# ML estimates for possibly hypothetical materials

ML-DFT-r2SCAN gives NiZr₂La (space group P4mm, #99) an inverse volume compressibility of 72 GPa.
ML-r2SCAN+rVV10 with HSE06 band edges gives a film of trigonal Ag₂BaS₂(0001) on rhombohedral InF₃(01-12) a band offset CBM(Ag₂BaS₂) − CBM(InF₃) of 0.69 eV.
ML-DD-r2SCANH predicts that NbCrCoNiO₆ (space group R3, #146) has a DD-r²SCANH direct–fundamental gap difference E_g,dir − E_g of 0.040 eV.
ML-DFT-r2SCAN gives Hf₈ThAgGe₂Pd₄ (space group Pm, #6) a θ_Debye of 238 K.
ML-DFT-r2SCAN gives Na3N (space group P63/mmc) a hole DOS mass m_dh of 10.8 m_0.
ML-r2SCAN+SOC gives TlRbPbCl4 (space group C2/c) a r²SCAN bandgap including SOC of 2.58 eV.
ML-DFT-r2SCAN gives Pt₃Mo₁₀Ni₄Re₆V₆ (space group C2/m, #12) an imaginary part of the dielectric constant due to interband transitions at 1.25 eV of 55.1.
ML-r2SCAN+SOC predicts that AlBa₁₇AsSO₂₀ (space group P3₁21, #152) has an energy separation of the spin-split valence bands of 0.01 meV.
ML-DFT-r2SCAN predicts that La₂SbSi (space group P2₁/m, #11) has a stiffness coefficient c33 of 100 GPa.
ML-r2SCAN+rVV10 predicts that ZrTi7Te16 (space group P2/m) has a plasma frequency along the direction where it is highest of 2.60 eV.
ML-DFT-r2SCAN gives Be₅V₂B₄ (space group Fmmm, #69) a product of resistivity and mean free path of 20.4 ×10⁻¹⁶ Ω m².
ML-DFT-r2SCAN predicts that Ag₂BeBaAs₂ (space group P-3m1, #164) (for T = 300 K) has a four-phonon share of heat-carrying phonon scattering in per cent of 21.8.
ML-r2SCAN+U gives InMnNO6 (space group C2/c) a total magnon bandwidth W_mag of 6.3 meV.
ML-r2SCAN+rVV10 gives cubic LiF(100) deposited on tetragonal MgTa₂O₆(100) a shortest interatomic distance across the interface of 1.90 angstrom.
ML-DFT-r2SCAN gives HgLaO₂Cl (space group P2₁/m, #11) a Young's modulus of 46.6 GPa.
ML-DFT-r2SCAN predicts that ZrLiTlF₆ (space group P-31c, #163) has a r2SCAN band gap before spin-orbit correction of 5.73 eV.
ML-r2SCAN+SOC gives Na2KTlBr4 (space group P2/m) a r²SCAN bandgap including SOC of 3.54 eV.
ML-DFT-r2SCAN gives YCo2H6 (space group P6/mmm) an energy gain of the FM state over the most stable alternative spin configuration of -17 meV per magnetic atom.
ML-DFT-r2SCAN predicts that Nb₂TiC₃ (space group P-3m1, #164) has an inverse volume compressibility of 295 GPa.
ML-r2SCAN+rVV10 with HSE06 band edges predicts that cubic Sr₃SnO(111) on a rhombohedral InSe(0001) substrate (remark: this method failed a lab check) has a hole injection barrier of 0.87 eV.
ML-r2SCAN+rVV10 with HSE06 band edges predicts that orthorhombic TiSi(210) on a rhombohedral NaHoS₂(10-11) substrate (remark: this method failed a lab check; 4f levels left out) has a hole injection barrier of 2.29 eV.
ML-r2SCAN shifted to the HSE06 gap+SOC predicts that Sr₂IHF₂ (space group P4mm, #99) has a refractive index perpendicular to the c axis at 589 nm of 1.87.
ML-r2SCAN+rVV10 gives TiN(001)/LaAlO₃(10−14) (remark: this method failed a lab check) a wetting angle θ of 111 degrees.
ML-DFT-r2SCAN gives Sr3PtAu3 (space group C2/m) a plasma frequency along the direction where it is highest of 3.56 eV.